Surrogate-model predictions

| Formula | Space group | Case | Method | Remark | (3+/4+) thermodynamic transition level above the valence band edge [eV] |
|---|---|---|---|---|---|
| orthorhombic HfO2 (hafnium oxide) | Pca2_1, #29 | complex of a Br-on-O substitution and a Sn-on-Hf substitution | ML-estimated HSE06 | shallow levels aren't counted | 0.13 |